Within ML-r²SCAN+rVV10, monoclinic Na2LiGaI4 (space group P2/m) is found to have an average electron effective mass of 0.52 m0.
Within ML-r²SCAN, orthorhombic CsCuTe2 (space group Pna21) (temperature: 300) is found to have a mean κ_lat at 300 K with no phonon–isotope scattering (r2SCAN phonon BTE) of 0.45 W/(m·K).
Within ML-r²SCAN, Y6CoNiC3Se4 (space group I-4m2) is found to have a heat of formation of -1.23 eV per atom.
Within ML-r²SCAN, glassy Se56Si21Ga16Ge7 (remark: a learned potential made the glass) is found to have a dielectric constant κ (static) of 10.4.
Within ML-r²SCAN, a neutral Si vacancy in SnGe2Si (space group I-42d) (Si-rich) is found to have a defect formation enthalpy ΔHf of 2.31 eV.
Within ML-r²SCAN, cubic Li2GaSi (space group F-43m) is found to have a shear modulus of 38.2 GPa.
the ZnSe(001)–Zr2Ga interface was studied in ML-r²SCAN, where its interfacial energy γ equals -0.33 J m-2.
Within ML-r²SCAN+rVV10, monoclinic PdCuTe4 (space group P2/m) is found to have a plasma energy of 5.06 eV.
Within ML-r²SCAN, NaK2LuV2O8 (space group P-1) is found to have an effective mass (holes) of 8.5 m0.
The (0001) surface plane of β-Zr2N2S (from the bulk band edges) was studied in ML-r²SCAN, where its VBM depth below vacuum equals 6.33 eV.
Within ML-r²SCAN+U, Ta3VCu2O12 (space group Cc) is found to have a heat of formation of -2.48 eV per atom.
Within ML-r²SCAN+rVV10 with HSE06 band edges, monolayer TiS3 on Ti3C2Cl2 (remark: this method failed a lab check) is found to have an electron barrier height of 0.30 eV.
Within ML-r²SCAN, the (1 1 2) surface plane of tetragonal Cd3SnP2Se2 (space group P-4m2) is found to have an E_surf of 0.53 J m-2.
Within ML-r²SCAN+rVV10, amorphous Y65Hf16Si13La6 oxide (remark: a learned potential made the glass) is found to have a dens. of 5.67 g/cm³.
Within ML-HSE06, C on O's site in ZnSn(BO3)2 (space group R-3) (remark: further charges may be stable) is found to have a (0/1-) acceptor level above the valence band of 3.31 eV.
Within ML-r²SCAN with HSE06 band edges, hydrogen in an interstitial position in orthorhombic W2O3(PO4)2 (space group Pnma) (in the growth regime where the defect forms most readily) (remark: further charges may be stable) is found to have a formation energy ΔEf with the Fermi level at the center of the bandgap of -0.83 eV.
Within ML-r²SCAN+rVV10 with HSE06 band edges, hydrogen in an interstitial position in trigonal CaMg2Bi2 (space group P-3m1) (in the growth regime where the defect forms most readily) (remark: further charges may be stable) is found to have a formation energy ΔEf with the Fermi level at the center of the bandgap of 1.18 eV.
monoclinic Sc6P3SeS2 (space group C2/m) was studied in ML-r²SCAN, where its shear modulus equals 69 GPa.
the ZnP2(001)/MgS(100) heterojunction was studied in ML-r²SCAN+rVV10 with HSE06 band edges, where its band offset VBM(ZnP2) − VBM(MgS) equals 1.16 eV.
Within ML-r²SCAN+rVV10, triclinic Mn17H14FeO3 (space group P-1) is found to have a heat of formation of -0.35 eV per atom.
The (1 0 0) surface plane of monoclinic Mo4SiN (space group C2/m) was studied in ML-r²SCAN, where its work function Φ equals 4.65 eV.
an a-Ga2O3/InGaAs2 gate stack was studied in ML-r²SCAN with hybrid band edges (remark: a learned potential made the glass; this method failed a lab check), where its CBO (barrier for electrons) equals 0.67 eV.
tetragonal Au3In13 (space group P4/mmm) was studied in ML-r²SCAN, where its shear modulus equals 8.8 GPa.
Within ML-r²SCAN, tetragonal HoPO4 (space group I41/acd) (remark: without LO-TO splitting) is found to have a maximum zone-center phonon frequency (no LO-TO splitting) of 1100 1/cm.
tetragonal Sc4SbTe3 (space group I4/mmm) was studied in ML-r²SCAN, where its electron-phonon resistivity at 300 K equals 38.4 μΩ cm.
Arsenic diffusion via vacancies in monoclinic AlAs2 (space group C2/c) (path: the easiest) was studied in ML-HSE06 on a learned potential's paths, where its Em equals 0.85 eV.
Within ML-r²SCAN, tetragonal U2PdCu (space group P4/mmm) is found to have a shear modulus of 32.7 GPa.
Within ML-r²SCAN+rVV10, monoclinic PbGa2UCl8 (space group P2/m) (temperature: 300) is found to have a mean κ_lat at 300 K with no phonon–isotope scattering (r2SCAN phonon BTE) of 0.49 W/(m·K).
Within ML-r²SCAN+rVV10, tetragonal Cs2CaCdN2 (space group P-4m2) is found to have a heat of formation of -0.26 eV per atom.
Within ML-r²SCAN, orthorhombic Al4Zn10GaAg2 (space group Pbam) is found to have a shear modulus of 32.9 GPa.
Within ML-r²SCAN, the (1 0 0) surface plane of orthorhombic Fe2TiO5 (space group Pmc21) is found to have a VBM depth below vacuum of 6.14 eV.
cubic Cs2PuBr6 (space group Fm-3m) was studied in ML-HSE06, where its estimated energy gap equals 2.21 eV.